Estimates from a network trained on simulations for possibly hypothetical materials (not calculations)

With ML-r²SCAN, we obtain for BiMgSbTeO8 [C2] a hole eff. mass of 1.23 m_0.